Machine-learning estimates for real and hypothetical materials (not simulated directly)

We ran ML-DFT (r2SCAN) on Ca2CdP2 (Cmc21) and found that its maximum energy harvesting figure of merit is 3.95 GPa.
When Y2CdSnO6 (R3) is calculated with ML-DFT (r2SCAN), the maximum energy harvesting figure of merit is 1.94 GPa.
When La2MgSnO6 (R3) is calculated with ML-DFT (r2SCAN), the maximum energy harvesting figure of merit is 5.84 GPa.
We ran ML-DFT (r2SCAN) on AmPa2Cu2Si2H4O15 (P31c) and found that its maximum energy harvesting figure of merit is 1.26 GPa.
We ran ML-r²SCAN+rVV10 and r²SCAN on AgIn5Se8 (P-42m) and found that its maximum energy harvesting figure of merit is 0.78 GPa.
We ran ML-r²SCAN+rVV10 and r²SCAN on AgCd2InSe4 (Cm) and found that its maximum energy harvesting figure of merit is 1.31 GPa.
When ordered In0.875Al0.125As (P21212) is calculated with ML-r²SCAN+rVV10 and r²SCAN, the maximum energy harvesting figure of merit is 0.11 GPa.
When TiOS (P3m1) is calculated with ML-r²SCAN+rVV10 and r²SCAN, the maximum energy harvesting figure of merit is 5.00 GPa.
We ran ML-r²SCAN+U and HSE06 on LaCrWO6 (Pna21) and found that its maximum energy harvesting figure of merit is 1.60 GPa.
We ran ML-PBEsol+U on BaSrMnRh3O8 (Cm) and found that its maximum energy harvesting figure of merit is 4.40 GPa.
We ran ML-DFT (r2SCAN) on Na2ThF6 (P-62m) and found that its maximum energy harvesting figure of merit is 4.55 GPa.
We ran ML-DFT (r2SCAN) on Rb3VO4 (rubidium orthovanadate) (I-42m) and found that its maximum energy harvesting figure of merit is 7.23 GPa.
We ran ML-r²SCAN+U and HSE06 on LuYTeO6 (C2) and found that its maximum energy harvesting figure of merit is 1.04 GPa.
We ran ML-r²SCAN+U and PBEsol+U on Sr3ZnMoO7 (I4mm) and found that its maximum energy harvesting figure of merit is 3.54 GPa.
We ran ML-r²SCAN+rVV10 and r²SCAN on In4B4Sb3As3 (P63) and found that its maximum energy harvesting figure of merit is 0.15 GPa.
We ran ML-DFT (r2SCAN) on CaGaAsO (P63mc) and found that its maximum energy harvesting figure of merit is 2.99 GPa.
We ran ML-r²SCAN+rVV10 and r²SCAN on Al4Sb3As (P-43m) and found that its maximum energy harvesting figure of merit is 0.06 GPa.
We ran ML-DFT (r2SCAN) on ordered ZnTe0.25Se0.5S0.25 (I-42m) and found that its maximum energy harvesting figure of merit is 0.00 GPa.
When TeNiO4 (Cc) is calculated with ML-DFT (r2SCAN), the maximum energy harvesting figure of merit is 3.45 GPa.
When CuZnV2O7 (C2) is calculated with ML-r²SCAN and HSE06, the maximum energy harvesting figure of merit is 1.35 GPa.
We ran ML-r²SCAN+rVV10 and r²SCAN on ordered Ga2Te1.5Se1.5 (R3m) and found that its maximum energy harvesting figure of merit is 0.13 GPa.
We ran ML-DFT (r2SCAN) on Na2W4O13 (sodium tetratungstate) (P21) and found that its maximum energy harvesting figure of merit is 4.41 GPa.
When ordered K0.5Li0.5NH2SO3 (P21) is calculated with ML-DFT (r2SCAN), the maximum energy harvesting figure of merit is 0.59 GPa.
When CsAgS4 (P212121) is calculated with ML-r²SCAN+rVV10 and r²SCAN, the maximum energy harvesting figure of merit is 0.19 GPa.